Mg<sub>2</sub>ZnO<sub>3</sub> [Cmc2<sub>1</sub>], nitrogen dopant on an oxygen site (N<sub>O</sub>) by ML-r2SCAN with HSE06 band edges (remark: further charges may be stable) => (+1/0) CTL above the VBM 0.92 eV
BiPS4 [Ibca], Zr on Bi's site by ML-HSE06 hybrid DFT (remark: further charges may be stable) => (+1/0) CTL above the VBM 2.15 eV
LaSb3Te6 [P21/m], interstitial Te by ML-HSE06 hybrid DFT (remark: further charges may be stable) => (+1/0) CTL above the VBM 0.30 eV
tuite (tricalcium orthophosphate), nitrogen dopant on an oxygen site (N<sub>O</sub>) by ML-HSE06 hybrid DFT (remark: further charges may be stable) => (+1/0) CTL above the VBM 1.83 eV
BeP<sub>2</sub>O<sub>6</sub> (beryllium polyphosphate) [C222<sub>1</sub>], vacancy on the oxygen sublattice (V<sub>O</sub>) by ML-DD-RSH-CAM (remark: further charges may be stable) => (+1/0) CTL above the VBM 4.51 eV
KNa<sub>4</sub>AsS<sub>4</sub> [P2<sub>1</sub>], arsenic-on-sodium antisite defect (As<sub>Na</sub>) by ML-HSE06 hybrid DFT (remark: further charges may be stable) => (+1/0) CTL above the VBM 1.15 eV
Ca<sub>4</sub>CN<sub>4</sub> [P2<sub>1</sub>/c], lanthanum dopant on a calcium site (La<sub>Ca</sub>) by ML-HSE06 hybrid DFT (remark: further charges may be stable) => (+1/0) CTL above the VBM 2.30 eV
PtOF<sub>2</sub> [Pca2<sub>1</sub>], chlorine dopant on an oxygen site (Cl<sub>O</sub>) by ML-HSE06 hybrid DFT (remark: further charges may be stable) => (+1/0) CTL above the VBM 1.54 eV
ZrO2 [P42/mnm], F on O's site by ML-DD-RSH-CAM (remark: further charges may be stable) => (+1/0) CTL above the VBM 5.83 eV
Al4TiO8 [C2/m], V on Ti's site by ML-r2SCAN with HSE06 band edges (remark: further charges may be stable) => (+1/0) CTL above the VBM 1.93 eV
AgMgVO4 [Pnma], V on Mg's site by ML-r2SCAN with HSE06 band edges (remark: further charges may be stable) => (+1/0) CTL above the VBM 2.45 eV
BiScS<sub>3</sub> [P2<sub>1</sub>/m], magnesium dopant on a scandium site (Mg<sub>Sc</sub>) by ML-HSE06 hybrid DFT (remark: further charges may be stable) => (+1/0) CTL above the VBM 0.03 eV
C7H5AgN2 [P21/c], N vacancy by ML-r2SCAN with HSE06 band edges (remark: further charges may be stable) => (+1/0) CTL above the VBM 0.76 eV
NaZnPO<sub>4</sub> (sodium zinc orthophosphate) [I-4], vacancy on the oxygen sublattice (V<sub>O</sub>) by ML-HSE06 hybrid DFT (remark: further charges may be stable) => (+1/0) CTL above the VBM 2.02 eV
AgTaO<sub>3</sub> (silver tantalate) [R-3c], strontium dopant on a silver site (Sr<sub>Ag</sub>) by ML-r2SCAN with HSE06 band edges (remark: further charges may be stable) => (+1/0) CTL above the VBM 3.39 eV
BaNi<sub>3</sub>Se<sub>4</sub> [Cm], nickel self-interstitial (Ni<sub>i</sub>) by ML-HSE06 hybrid DFT (remark: further charges may be stable) => (+1/0) CTL above the VBM 0.73 eV
BiAs<sub>3</sub>O<sub>6</sub> [P2<sub>1</sub>/c], lead dopant on a bismuth site (Pb<sub>Bi</sub>) by ML-HSE06 hybrid DFT (remark: further charges may be stable) => (+1/0) CTL above the VBM 0.73 eV
Ga<sub>2</sub>AlSb<sub>3</sub> [I-4m2], oxygen dopant on an antimony site (O<sub>Sb</sub>) by ML-r2SCAN+rVV10 with HSE06 band edges (remark: further charges may be stable) => (+1/0) CTL above the VBM 0.32 eV
Fr3Co5Cu5Si2S14 [P-1], S on Co's site by ML-HSE06 hybrid DFT (remark: further charges may be stable) => (+1/0) CTL above the VBM 0.34 eV
rocksalt magnesium monoxide, scandium dopant on a magnesium site (Sc<sub>Mg</sub>) by ML-HSE06 hybrid DFT (remark: further charges may be stable) => (+1/0) CTL above the VBM 6.16 eV
Lu5As3P2O15 [C2], N on O's site by ML-HSE06 hybrid DFT (remark: further charges may be stable) => (+1/0) CTL above the VBM 0.44 eV
Ti<sub>3</sub>Ni<sub>4</sub>Bi<sub>4</sub> [I-42m], titanium self-interstitial (Ti<sub>i</sub>) by ML-r2SCAN with HSE06 band edges (remark: further charges may be stable) => (+1/0) CTL above the VBM 0.56 eV
GeSiSe<sub>4</sub> [I-4], selenium-on-germanium antisite defect (Se<sub>Ge</sub>) by ML-r2SCAN with HSE06 band edges (remark: further charges may be stable) => (+1/0) CTL above the VBM 0.71 eV
RaGeTeO<sub>6</sub> [P-6c2], tellurium self-interstitial (Te<sub>i</sub>) by ML-HSE06 hybrid DFT (remark: further charges may be stable) => (+1/0) CTL above the VBM 3.12 eV
NiIn<sub>2</sub>O<sub>4</sub> [Fd-3m], chlorine dopant on an oxygen site (Cl<sub>O</sub>) by ML-r2SCAN with HSE06 band edges (remark: further charges may be stable) => (+1/0) CTL above the VBM 2.59 eV
Zn<sub>3</sub>AlPS<sub>3</sub> [Amm2], hafnium dopant on a sulfur site (Hf<sub>S</sub>) by ML-HSE06 hybrid DFT (remark: further charges may be stable) => (+1/0) CTL above the VBM 1.57 eV
AlTaO<sub>4</sub> (aluminum orthotantalate) [C2/m], magnesium dopant on an aluminum site (Mg<sub>Al</sub>) by ML-DD-RSH-CAM (remark: further charges may be stable) => (+1/0) CTL above the VBM 1.45 eV
Bi2CeTl3Se6 [C2/m], Tl antisite on the Ce site by ML-r2SCAN+rVV10 with HSE06 band edges (remark: further charges may be stable) => (+1/0) CTL above the VBM 0.32 eV
Zn<sub>2</sub>Ti<sub>3</sub>O<sub>8</sub> [P4<sub>3</sub>32], chromium dopant on a titanium site (Cr<sub>Ti</sub>) by ML-r2SCAN with HSE06 band edges (remark: further charges may be stable) => (+1/0) CTL above the VBM 1.89 eV
half-Heusler DyPtSb, tellurium dopant on an antimony site (Te<sub>Sb</sub>) by ML-DD-RSH-CAM (remark: further charges may be stable; 4f levels left out) => (+1/0) CTL above the VBM 0.70 eV
InPO<sub>4</sub> (indium orthophosphate) [Cmcm], magnesium dopant on an indium site (Mg<sub>In</sub>) by ML-r2SCAN with HSE06 band edges (remark: further charges may be stable) => (+1/0) CTL above the VBM 0.41 eV
Cu<sub>2</sub>InBSe<sub>4</sub> [I-4], tin dopant on an indium site (Sn<sub>In</sub>) by ML-HSE06 hybrid DFT (remark: further charges may be stable) => (+1/0) CTL above the VBM 1.22 eV